Machine-learning estimates, not calculations

cubic Ag(110) on a hexagonal Pt<sub>2</sub>Si<sub>3</sub>(10-10) substrate; ML-estimated r²SCAN+rVV10; work of separation 1.93 J/m²
cubic HoRh(110) on a cubic ThTe(111) substrate; ML-estimated r²SCAN+rVV10; work of separation 2.35 J/m²
orthorhombic NiGe(001) on a rhombohedral RbErS<sub>2</sub>(0001) substrate; ML-estimated r²SCAN+rVV10 (remark: this method failed a lab check: work of separation); work of separation 0.31 J/m²
hexagonal Ta<sub>2</sub>GaC(0001) on a cubic MgCu<sub>2</sub>(111) substrate; ML-estimated r²SCAN+rVV10; work of separation 4.1 J/m²
tetragonal NbGa<sub>3</sub>(101) on a cubic ZrRu(100) substrate; ML-estimated r²SCAN+rVV10; work of separation 4.11 J/m²
tetragonal ZnF<sub>2</sub>(100) on a monoclinic YNbO<sub>4</sub>(22-1) substrate; ML-estimated r²SCAN+rVV10; work of separation 1.26 J/m²
orthorhombic CaTiO<sub>3</sub>(010) on a cubic Ge(100) substrate; ML-estimated r²SCAN+rVV10; work of separation 0.9 J/m²
cubic YRh<sub>2</sub>(100) on a cubic YAg(110) substrate; ML-estimated r²SCAN+rVV10; work of separation 3.19 J/m²
hexagonal Tc(0001) on a cubic LiF(100) substrate; ML-estimated r²SCAN+rVV10 (remark: this method failed a lab check: work of separation); work of separation 0.48 J/m²
hexagonal Ta<sub>5</sub>N<sub>6</sub>(0001) on a W(110) [Im-3m] substrate; ML-estimated r²SCAN+rVV10; work of separation 2.96 J/m²
hexagonal LaZn<sub>5</sub>(0001) on a trigonal Ta<sub>2</sub>N(0001) substrate; ML-estimated r²SCAN+rVV10; work of separation 4.43 J/m²
cubic LaTe(100) on a tetragonal VNi<sub>3</sub>(001) substrate; ML-estimated r²SCAN+rVV10; work of separation 2.35 J/m²